Estimates for ideal, clean interfaces

## P-3m1 Ag2BaS2(0001) on C2/c BiVO4(010)
estimated r2SCAN+rVV10 results
work of separation (WoS): 0.63 J/m2